1. tetragonal ordered Ga0.5Al1.5O3 in I4_1/amd, (110) surface plane, from the bulk band edges: ML-HSE06 valence band maximum below the vacuum level 8.15 eV
2. monoclinic strontium niobium oxynitride (SrNbO2N) in C2/m, (20-5) surface plane, from the bulk band edges: ML-r2SCAN valence band maximum below the vacuum level 5.25 eV
3. SbO2 in C2/c, (110) surface, from the bulk band edges: ML-r2SCAN valence band maximum below the vacuum level 6.15 eV
4. orthorhombic BaCuScTe3 in Cmcm, (130) surface plane, from the bulk band edges: ML-HSE06 valence band maximum below the vacuum level 4.11 eV
5. LiAlSiC2 in P21/c, (211) surface, from the bulk band edges: ML-HSE06 valence band maximum below the vacuum level 4.64 eV
6. trigonal O9Pr2Ti3 in P-3c1, (10-11) surface plane, from the bulk band edges: ML-r2SCAN (remark: 4f levels left out) valence band maximum below the vacuum level 6.80 eV
7. tetragonal CaHgS4Zn2 in I-42m, (001) surface plane, from the bulk band edges: ML-HSE06 valence band maximum below the vacuum level 6.49 eV
8. Cd3BeTe4 in Pmn21, (110) surface, from the bulk band edges: ML-r2SCAN+rVV10 valence band maximum below the vacuum level 5.48 eV
9. monoclinic indium germanate (In2Ge2O7) in C2/m, (100) surface plane, from the bulk band edges: ML-HSE06 valence band maximum below the vacuum level 9.30 eV
10. triclinic C28H24N8O10Zn in P-1, (1-21) surface plane, from the bulk band edges: ML-r2SCAN+rVV10 valence band maximum below the vacuum level 5.89 eV
11. trigonal O4Y2 in P3_121, (0001) surface plane, from the bulk band edges: ML-HSE06 valence band maximum below the vacuum level 6.70 eV
12. orthorhombic ordered MgSe0.8S0.2 in Imm2, (100) surface plane, from the bulk band edges: ML-HSE06 valence band maximum below the vacuum level 6.65 eV
13. cubic MgS4Y2 in Fd-3m, (111) surface plane, from the bulk band edges: ML-r2SCAN+rVV10 valence band maximum below the vacuum level 5.22 eV
14. tetragonal Li4PuSc3Se8 in P4/nnc, (110) surface plane, from the bulk band edges: ML-r2SCAN valence band maximum below the vacuum level 4.62 eV
15. Mg2ZnWN4 in Pmn21, (101) surface, from the bulk band edges: ML-r2SCAN+rVV10 valence band maximum below the vacuum level 5.04 eV
16. AgPS in Pnma, (100) surface, from the bulk band edges: ML-HSE06 valence band maximum below the vacuum level 4.91 eV
17. hexagonal FKSeZn in P6_3mc, (10-13) surface plane, from the bulk band edges: ML-HSE06 valence band maximum below the vacuum level 5.37 eV
18. CaAgBiCl6 in P-31c, (2-1-12) surface, from the bulk band edges: ML-HSE06 valence band maximum below the vacuum level 7.47 eV
19. hexagonal N4Si2Zr in P6_122, (10-12) surface plane, from the bulk band edges: ML-r2SCAN valence band maximum below the vacuum level 5.89 eV
20. triclinic AgBSe2 in P-1, (01-1) surface plane, from the bulk band edges: ML-r2SCAN+rVV10 valence band maximum below the vacuum level 5.48 eV
21. CsLiCaAs2O7 in P21/c, (001) surface, from the bulk band edges: ML-HSE06 valence band maximum below the vacuum level 7.38 eV
22. tetragonal lithium nitride hydride (Li4NH) in I4_1/a, (110) surface plane, from the bulk band edges: ML-HSE06 valence band maximum below the vacuum level 3.63 eV
23. monoclinic aluminum phosphate (AlPO4) in P2, (12-2) surface plane, from the bulk band edges: ML-HSE06 valence band maximum below the vacuum level 9.92 eV
24. CsGdHgS3 in Cmcm, (001) surface, from the bulk band edges: ML-r2SCAN+rVV10 valence band maximum below the vacuum level 5.01 eV
25. monoclinic HgS2Se2Zn3 in C2, (21-1) surface plane, from the bulk band edges: ML-r2SCAN valence band maximum below the vacuum level 5.96 eV
26. rhombohedral AlO24P6Ta3 in R3, (0001) surface plane, from the bulk band edges: ML-HSE06 valence band maximum below the vacuum level 10.28 eV
27. tetragonal GeHf3O12Zn4 in I4mm, (110) surface plane, from the bulk band edges: ML-r2SCAN valence band maximum below the vacuum level 6.81 eV
28. monoclinic BaMnNpO5 in C2/c, (11-1) surface plane, from the bulk band edges: ML-HSE06 valence band maximum below the vacuum level 5.08 eV
29. SrBe2As2 in P-3m1, (10-12) surface, from the bulk band edges: ML-r2SCAN valence band maximum below the vacuum level 3.76 eV
30. tetragonal MgP2 in P4_32_12, (103) surface plane, from the bulk band edges: ML-r2SCAN valence band maximum below the vacuum level 5.34 eV
31. Ca2Fe(BO3)2 in C2, (13-2) surface, from the bulk band edges: ML-HSE06 valence band maximum below the vacuum level 4.81 eV
32. orthorhombic lutetium pyrogermanate (Lu2Ge2O7) in Pnma, (100) surface plane, from the bulk band edges: ML-r2SCAN valence band maximum below the vacuum level 8.11 eV